Rough figures, taken from calculations and perturbed at random

With approximate HSE06, we obtain for Ba occupying one Hf site and Ba substituting for Hf side by side in monoclinic HfO2 (remark: Ba_Hf–Ba_Hf(-2) has rearranged away from the named sites; the host may rearrange around Ba_Hf(0)) a binding energy (positive if they attract) (Ba_Hf(-2) + Ba_Hf(0) → Ba_Hf–Ba_Hf(-2)) of 0.9 eV.

With approximate HSE06, we obtain for C on Ga's site next to Li on Ga's site in wurtzite GaN [P63mc] a binding energy with the Fermi level at mid-gap of 1.6 eV.